amorphous SiO₂/HfO₂ interface modified by a layer of terbium oxide / ML-r²SCAN (remark: a learned potential made the glass; this method failed a lab check; the HfO2 is largely crystalline) / gate threshold voltage shift -0.410 V
Zn₂GeS₂O₂ (space group P2₁), temp. 300 K / ML-r²SCAN / κ_L (isotopically pure) 9.2 W m-1 K-1